ZnSrPF (P4/nmm, #129), Pt_Sr by ML-DD-RSH-CAM (remark: further charges may be stable) → transition level above valence band (0/-1) 1.15 eV
MgTe (P6_3mc, #186), N_Te by ML-r2SCAN with HSE06 band edges (remark: further charges may be stable) → transition level above valence band (0/-1) 0.52 eV